Estimates, from a fitted model

ML-estimated band gap [electron-volts]
Sc2Ge2O7 | 5.6
SrMn$_{0.95}$Cd$_{1.05}$N$_2$ | 1.2
K$_2$Ti$_3$O$_8$ | 3.2
TiAsIr | 1.5
AgCuHgGeSe$_4$ | 0.77
Eu$_{0.08}$Sr$_{0.92}$CdSiS$_4$ | 3.1
monoclinic Cu$_2$HgSnS$_3$Se (Cm) | 0.9
Hg$_2$Ta$_{1.5}$Nb$_{0.5}$O$_7$ | 3.1
RhSi$_3$P$_3$ | 1.7
monoclinic P$_7$O$_5$F$_{11}$ (C2) | 6.6
Zn$_2$GaAgO$_4$ | 2.3
Ca$_{0.38}$Sn$_{0.62}$S | 1.5
Sm$_2$Hf$_2$S$_{1.05}$O$_{5.95}$ | 3.7
K$_2$Ce$_4$MnTe$_4$S$_4$ | 1.7
ONbN$_2$ | 1.8
Ba3Ti2O5F4 | 3.6
Cs2Cr2P0.08Se2.92O16 | 2.2
SnSe$_{0.4}$Te$_{1.6}$ | 0.43
NaSmS1.98Se0.02 | 3.4
Cs$_2$CdGeTe$_4$ | 1.4
HgH$_5$C$_4$N$_3$F$_2$ | 3.5
Cs$_5$ZrAs$_3$S$_{12}$ | 2.3
RbV$_3$Cd$_3$S$_{11}$ | 1.5
LaRbSe$_4$ | 1.8
CsEu$_{0.94}$Pd$_{0.06}$Br$_3$ | 2.7
Sb2S2.85O0.15 | 1.7
TiSbRh | 1.4
Cu$_{1.95}$ZnGe$_{0.37}$Sn$_{0.0384}$Si$_{0.6016}$Se$_4$ | 1.7
Sr3Ga2Ge4O14 | 4.6
LiYSiS$_4$ | 3.6
orthorhombic KEr$_2$CuS$_4$ (Cmcm) | 2.1
In$_2$FeS$_{3.78}$Se$_{0.22}$ | 1.4